amorphous gallium-antimony-carbon (38 at.% Ga, 15 at.% Sb and 47 at.% C) was studied in ML-r²SCAN+rVV10 (remark: a learned potential made the glass), where its density ρ equals 5.51 g/cm3.

Within ML-r²SCAN+rVV10, a-Nb20.4Si13O46N20.7 (remark: a learned potential made the glass) is found to have a density ρ of 4.13 g/cm3.

Within ML-r²SCAN+rVV10, a-(Ge0.39Zr0.32Ti0.22Hf0.07)O2 (remark: a learned potential made the glass) is found to have a density ρ of 4.89 g/cm3.

amorphous titanium-arsenic-antimony-tellurium (26 at.% Ti, 12 at.% As, 30 at.% Sb and 32 at.% Te) was studied in ML-r²SCAN+rVV10 (remark: a learned potential made the glass), where its density ρ equals 5.62 g/cm3.